Machine-learning estimates, not calculations

surrogate r2SCAN+rVV10 run on Pnma TiSi(110) on Pnma PtSi(100) finished: W_sep = 2.64 J m-2
surrogate r2SCAN+rVV10 run on LaSn3(110) (Pm-3m) on a MgCu2(110) (Fd-3m) substrate finished: W_sep = 2.18 J m-2
surrogate r2SCAN+rVV10 run on TaSi2(10-10) (P6422) on a SnO2(110) (P42/mnm) substrate (remark: this method failed a lab check: work of separation) finished: W_sep = 2.48 J m-2
surrogate r2SCAN+rVV10 run on I4mm Pb2ZrTiO6(110) [perovskite (100)] on C2/c CaAl4O7(110) finished: W_sep = 1.93 J m-2